Estimates, from a fitted model

compound | ML-estimated highest phonon frequency [cm⁻¹]
SrMnH$_{9}$: 2110
MnSbSe$_{3}$: 226
Zr$_{1.0104}$Hf$_{0.0097}$Si$_{0.9709}$P$_{0.0069}$Cr$_{0.0004}$O$_{4}$: 1009
Ag$_{3}$Si: 253
Fe0.77Nb0.23O0.0021: 316
VI2O: 665
Ca$_{2}$TiWO$_{6}$: 779
CrAsS$_{4}$: 468
Gd$_{4}$C$_{3}$: 476
P$_{0.92}$N$_{0.08}$: 868
Ca$_{3}$Eu$_{2}$O$_{5}$H$_{2}$: 1027
La$_{3}$W(BrO$_{2}$)$_{3}$: 759
ZnFe$_{2}$Se$_{4}$: 269
NaCr3S5: 384
InTi$_{3}$(NdO$_{3}$)$_{4}$: 692
Mg1.55Ni0.45SiO4: 990
CrMoRuO7 (space group P-1): 950
Hf$_{0.18}$Zr$_{0.82}$SiO$_{4}$: 1017
CaMnF$_{4}$: 455
Se0.08Te0.92: 163
KP(HfO$_{3}$)$_{2}$: 1039
Ca3Nb2Br4N4: 821
BaSi2H2O4: 2241
Rb$_{3}$PO$_{4}$: 1024